# Predictions of a model fitted to DFT for possibly hypothetical materials

## BaAuO2(1 1 1) surface (space group Pbcm, No. 57), from the bulk band edges
ML-r²SCAN+rVV10 results
ionization potential: 4.54 eV

## Y2MgCoO6(1 1 1) surface (space group P21/c, No. 14), from the bulk band edges
ML-DFT-HSE06 results
ionization potential: 7.47 eV

## Cr2Sb4Pd3S14 (space group P-1), (01-1) surface, from the bulk band edges
ML-r²SCAN+rVV10 results
ionization potential: 5.52 eV

## LaGdTi2O7(1 0 -2) surface (space group P21, No. 4), from the bulk band edges
ML-DFT-HSE06 results
ionization potential: 7.26 eV

## BaAtF(1 1 1) surface (space group P4/nmm, No. 129), from the bulk band edges
ML-DFT-r2SCAN results
ionization potential: 5.37 eV

## Al2SbP(1 1 2) surface (space group P-4m2, No. 115), from the bulk band edges
ML-r²SCAN+rVV10 results
ionization potential: 5.20 eV

## Cs2Sr6Y7Cu17Se18S8(0 0 1) surface (space group P-1, No. 2), from the bulk band edges
ML-DFT-HSE06 results
ionization potential: 4.05 eV

## AgBe2AlTe4(0 0 1) surface (space group Pccn, No. 56), from the bulk band edges
ML-r²SCAN+rVV10 results
ionization potential: 5.36 eV

## Bi2O(CN2)2(2 0 -1) surface (space group C2/c, No. 15), from the bulk band edges
ML-DFT-r2SCAN results
ionization potential: 5.85 eV

## Lu2MnO2Se2 (space group P-4m2), (114) surface, from the bulk band edges
ML-DFT-r2SCAN results
ionization potential: 4.95 eV

## Mn2SnF6(1 1 1) surface (space group C2/m, No. 12), from the bulk band edges
ML-DFT-HSE06 results
ionization potential: 6.38 eV

## CoPa2O6(1 1 0) surface (space group P42/mnm, No. 136), from the bulk band edges
ML-DFT-HSE06 results
ionization potential: 7.22 eV

## Y2Mg2TiO7(1 0 1) surface (space group P-421m, No. 113), from the bulk band edges
ML-DFT-r2SCAN results
ionization potential: 6.19 eV

## Rb2MgHF3(0 1 1) surface (space group Immm, No. 71), from the bulk band edges
ML-DFT-r2SCAN results
ionization potential: 4.59 eV

## SrFe2As2(PO4)6(10-14) surface (space group R-3, No. 148), from the bulk band edges
ML-DFT-HSE06 results
ionization potential: 9.02 eV

## Ba3CaO4(0001) surface (space group R-3c, No. 167), from the bulk band edges
ML-DFT-r2SCAN results
ionization potential: 2.65 eV

## Bi4CdS7 (space group Cm), (010) surface, from the bulk band edges
ML-r²SCAN+rVV10 results
ionization potential: 5.56 eV

## Hf7TeO16(0 1 1) surface (space group P21, No. 4), from the bulk band edges
ML-DFT-HSE06 results
ionization potential: 6.83 eV

## Cu2TiO4(0 1 -1) surface (space group P-1, No. 2), from the bulk band edges
ML-DFT-HSE06 results
ionization potential: 7.15 eV

## LiCrHfS4(0 1 0) surface (space group Imma, No. 74), from the bulk band edges
ML-DFT-r2SCAN results
ionization potential: 6.16 eV

## LaP3N6 (space group Pbca), (100) surface, from the bulk band edges
ML-DFT-HSE06 results
ionization potential: 6.35 eV

## Ca3PO5(OH)3(1 0 -1) surface (space group P21/m, No. 11), from the bulk band edges
ML-DFT-HSE06 results
ionization potential: 6.87 eV

## Sr3Mn2O8(01-15) surface (space group R-3m, No. 166), from the bulk band edges
ML-r²SCAN+U results
ionization potential: 5.85 eV

## Ba9Nb7F53(0 0 1) surface (space group P1, No. 1), from the bulk band edges
ML-DFT-r2SCAN results
ionization potential: 9.35 eV